Estimated by a model fitted to DFT

At the ML-estimated r2SCAN+rVV10 level, I-4 Ni3P(101) on P63/mmc Zr(0001) shows a separation work of 4.34 J m⁻².

According to ML-estimated r2SCAN+rVV10, a film of rhombohedral RbDyO2(10-11) on tetragonal potassium azide (112) has a separation work of 0.5 J m⁻².

At the ML-estimated r2SCAN+rVV10 level, a film of monoclinic zirconium tritelluride (10-1) on tetragonal copper indium sulfide (110) (remark: this method failed a lab check: work of separation) shows a separation work of 0.62 J m⁻².

According to ML-estimated r2SCAN+rVV10, Pm-3m AuZn(100) on R3m MoS2(0001) (remark: this method failed a lab check: work of separation) has a separation work of 0.91 J m⁻².